Values estimated by a neural network for known or invented materials.

At the ML-r2SCAN with HSE06's shift level, amorphous As0.11Sb0.26Te0.39Se0.24 (remark: a learned potential made the glass; this method failed a lab check) shows a predicted Tauc gap energy ET of 0.81 eV.
According to ML-r2SCAN meta-GGA, Ca2InBi2Pt8 (Fmm2) has a predicted energy gap of 0.00 eV.
At the ML-r2SCAN+rVV10 level, C12H8FeN2 (P21/m) shows a B0 of 17.5 GPa.
According to ML-r2SCAN+rVV10, amorphous Bi0.31As0.25Se0.44 (remark: a learned potential made the glass) has a formation energy per atom of -0.16 eV/atom.
At the ML-r2SCAN meta-GGA level, an amorphous SiO2/HfO2 gate stack with 75% Ga–25% Ba oxide dipole layer (remark: a learned potential made the glass; this method failed a lab check; the HfO2 is largely crystalline) shows a ΔVth of -0.409 V.
At the ML-r2SCAN with HSE06's shift level, amorphous Sn0.63Zn0.24Si0.13O1.76 (remark: a learned potential made the glass; this method failed a lab check) shows a predicted Tauc gap energy ET of 2.50 eV.
According to ML-HSE06 hybrid DFT, H13C8N2Cl3 (Fmmm) has a predicted energy gap of 3.67 eV.
At the ML-r2SCAN meta-GGA level, Be3Al4Ge2 (C2) shows a plasma frequency ωp of 6.66 eV.
At the ML-r2SCAN with HSE06's shift level, amorphous TaOxNy (O:N = 53:47) (remark: a learned potential made the glass; this method failed a lab check) shows a predicted Tauc gap energy ET of 3.19 eV.
According to ML-r2SCAN+rVV10, Tl8Ga8Te9Se3S4 (Pc) (at 300 K) has a lattice contribution to thermal conductivity in the isotopically pure limit of 0.314 W/m-K.
At the ML-GGA-PBEsol level, the (1 1 0) surface of Ti2Nb5Mo (I4/mmm) shows a surface energy γ of 2.29 J m-2.
At the ML-r2SCAN meta-GGA level, the (0 1 1) surface of CsAs (P2_12_12_1) shows a meta-GGA (r2SCAN) adsorption energy for *S of -1.24 eV.